ML-r²SCAN+rVV10 gives K₈SiSb₄ [No. 227] an energy separation between the two highest valence bands of 0.00 eV.

ML-r²SCAN+rVV10 and r²SCAN predicts that β-zirconium nitride bromide has a polaron binding energy Ep (holes) of 84 meV.

ML-r2SCAN gives Ca₈MgZn₃W₄O₂₄ [No. 63] a birefringence δ of 0.02.

ML-r²SCAN+U predicts that CrZrAsO6 [P-31c] has a predicted Eg (with SOC) of 2.8 eV.

ML-r2SCAN gives Sn₂MgTe₃ [No. 62] a band gap Eg neglecting spin-orbit coupling (r2SCAN) of 0.8 eV.

ML-r2SCAN gives Ta₃Mo₂Rh [No. 123] a resistivity–mean free path product (ρλ) of 13 ×10⁻¹⁶ Ω m².

ML-r2SCAN predicts that the Ti₃CrC₄(100) surface [No. 221] has a direction-averaged surface stress (tensile positive) of 3.5 N/m.

ML-r²SCAN+rVV10 predicts that Sn₆AsTe₃S₂ [No. 12] has a cohesive energy (E_coh) of 3.4 eV atom⁻¹.